compound  theory  remark  density [g/cm³]
amorphous As15Ge10S75  ML-r²SCAN+rVV10  a learned potential made the glass  2.59
a-As$_{64}$Se$_{6}$Te$_{30}$  ML-r²SCAN+rVV10  a learned potential made the glass  5.12
amorphous Sr52Co48 oxide  ML-r²SCAN+rVV10  a learned potential made the glass  4.85
a-Al$_{46}$Sb$_{24}$Se$_{17}$Te$_{13}$  ML-r²SCAN+rVV10  a learned potential made the glass  4.54
amorphous Al47Si39Ge14 oxide  ML-r²SCAN+rVV10  a learned potential made the glass  2.87
amorphous Zr51Hf39Ge10 oxide  ML-r²SCAN+rVV10  a learned potential made the glass  6.95
a-B$_{0.53}$Si$_{0.26}$Ti$_{0.14}$Al$_{0.07}$O$_{1.7}$  ML-r²SCAN+rVV10  a learned potential made the glass  2.25
Fe$_{87}$Ni$_{4}$Ti$_{9}$ metallic glass  ML-r2SCAN  a learned potential made the glass  7.41
a-As$_{30}$Ge$_{32}$Se$_{38}$  ML-r²SCAN+rVV10  a learned potential made the glass  4.66
amorphous Y82Sr10Zr8 oxide  ML-r²SCAN+rVV10  a learned potential made the glass  5.03
amorphous Y46Si31Zr23 oxide  ML-r²SCAN+rVV10  a learned potential made the glass  4.49
amorphous B59Si35Ca6 oxynitride with 48% N  ML-r²SCAN+rVV10  a learned potential made the glass  2.26
a-Hf$_{0.6}$Si$_{0.26}$Ti$_{0.14}$O$_{2}$  ML-r²SCAN+rVV10  a learned potential made the glass  6.76
a-Ge$_{0.58}$Zn$_{0.3}$Ga$_{0.12}$O$_{1.64}$  ML-r²SCAN+rVV10  a learned potential made the glass  4.66
a-Sn$_{0.43}$In$_{0.38}$Ti$_{0.14}$Si$_{0.05}$O$_{1.81}$  ML-r²SCAN+rVV10  a learned potential made the glass  6.19
amorphous Zn51In28Hf21 oxide  ML-r²SCAN+rVV10  a learned potential made the glass  6.99
amorphous Zr83Ti12Al5 oxide  ML-r²SCAN+rVV10  a learned potential made the glass  5.26
a-Si$_{0.7}$Al$_{0.18}$B$_{0.12}$O$_{1.85}$  ML-r²SCAN+rVV10  a learned potential made the glass  2.24
amorphous Sn40Ge38Zn22 oxide  ML-r²SCAN+rVV10  a learned potential made the glass  5.55
B$_{27}$Ti$_{7}$Zr$_{66}$ metallic glass  ML-r2SCAN  a learned potential made the glass  6.09
amorphous Ta61Ti23Hf16  ML-r2SCAN  a learned potential made the glass  13.35
a-Al$_{0.5}$Zr$_{0.34}$Si$_{0.09}$Hf$_{0.07}$O$_{1.75}$  ML-r²SCAN+rVV10  a learned potential made the glass  4.52
amorphous Si70Cr30 oxide  ML-r²SCAN+rVV10  a learned potential made the glass  2.81
a-Ta$_{0.56}$Nb$_{0.32}$Si$_{0.12}$O$_{2.44}$  ML-r²SCAN+rVV10  a learned potential made the glass  5.74